These calculated values have been blurred a little, so none is exact

β-Si3N4, O_N-O_N pair / approximate HSE06 (remark: the host may rearrange around O_N–O_N(-2)) / position of the 0/-2 level above the VBM 4.19 eV
monoclinic ZrO2, La-on-Zr substitution adjacent to the Ti-on-Zr substitution / approximate HSE06 / transition level above valence band (0/-1) 0.94 eV
2H-WSe2, complex of N in place of one Se atom and a vacancy on the Se site / approximate HSE06 (remark: N_Se–v_Se(-2) has its parts in two layers) / transition level above valence band (-1/-2) 1.41 eV
hexagonal La2O3, zirconium replacing a lanthanum atom beside a Si_La substitution / approximate HSE06 (remark: the host may rearrange around Si_La–Zr_La(0); the host may rearrange around Si_La–Zr_La(-2)) / 0/-2 charge-state transition energy above the VBM 5 eV
wurtzite AlN, Sc_Al substitutional defect directly beside the N interstitial / approximate HSE06 / ε(+1/0) − E_V 1.78 eV
m-HfO2, 1NN complex of substitutional N on the O site with C at a site normally held by O / approximate HSE06 (remark: a level of C_O–N_O may be missing) / transition level above valence band (+2/+1) 3.32 eV
zinc-blende GaSb, V_Sb vacancy / approximate HSE06 (remark: v_Sb(-1) can rearrange into a lower defect; v_Sb(-2) can rearrange into a lower defect; v_Sb can rearrange into a lower defect; at or just beyond a band edge in HSE06) / E(-1/-2) − E_VBM 1.47 eV
4H-SiC, V_Si vacancy beside a N_C substitution / approximate HSE06 (remark: N_C–v_Si can rearrange into a lower defect) / ε(-2/-3) referenced to the valence band edge 2.75 eV
anatase TiO2 (space group I41/amd), Y atom occupying a Ti site / approximate HSE06 (remark: the host may rearrange around Y_Ti(+1)) / location of ε(+1/0) above the valence band edge 0.72 eV
HfZrO4 (space group Pc), nearest-neighbor pair of Y on the Hf site and Ga at a Hf site, an ordered alloy / approximate HSE06 (remark: the host may rearrange around Ga_Hf–Y_Hf(0)) / ε(0/-1) − E_V 0.96 eV
silicon, nearest-neighbor pair of substitutional S on the Si sublattice and Pt in place of one Si atom / approximate HSE06 / +2/+1 charge-state transition energy above the VBM 0.62 eV
InGaZnO4 (space group P2/m), nearest-neighbour pair of the W-on-In substitution and the Sn_In substitutional defect, an ordered alloy / approximate HSE06 (remark: Sn_In–W_In(+4) may not be converged) / +4/+3 level relative to the VBM 1.5 eV
cubic diamond (C), interstitial carbon beside aluminum replacing a carbon atom / approximate HSE06 (remark: the host may rearrange around Al_C–C_i(-3)) / position of the -2/-3 level above the VBM 4.23 eV
corundum (Al2O3), interstitial H as a nearest neighbour of Ca on the Al sublattice / approximate HSE06 / 0/-2 ionization level above the VBM 5.66 eV